Neural-network predictions (not first-principles results)

| Formula | Symmetry | Theory | Real refractive index (589 nm) |
|---|---|---|---|
| Cr₂GaTlO₈ | P3̄m1 | ML-r2SCAN shifted to the HSE06 gap | 2.17 |
| CeAgRbCl₆ | P3̄1c | ML-r2SCAN+rVV10 shifted to the HSE06 gap | 1.99 |
| ZrPtCrO₆ | P4₂nm | ML-r2SCAN+U shifted to the HSE06 gap | 2.32 |
| Na₆Fe₂C₄O₁₆S | Fddd | ML-r2SCAN+U shifted to the HSE06 gap | 1.63 |
| PbAg₃Ca₅F₉ | R3̄ | ML-r2SCAN shifted to the HSE06 gap | 2.33 |
| WCoSmNaO₆ | P2₁ | ML-r2SCAN+U shifted to the HSE06 gap | 2.22 |
| Ir₃Fe₂Al₃Nb₂F₃₀ | C2 | ML-r2SCAN+U shifted to the HSE06 gap | 1.64 |
| Ca5NCr4 | I-4m2 | ML-r2SCAN shifted to the HSE06 gap | 3.31 |
| Ag6SeS2 | C2/m | ML-r2SCAN shifted to the HSE06 gap | 3.40 |
| Na5Zr2F13 | C2/m | ML-r2SCAN shifted to the HSE06 gap | 1.44 |
| CeRb₂Br₆ | P3̄m1 | ML-r2SCAN+rVV10 shifted to the HSE06 gap | 2.04 |
| CeCaTl₂S₄ | P2/m | ML-r2SCAN+rVV10 shifted to the HSE06 gap | 3.02 |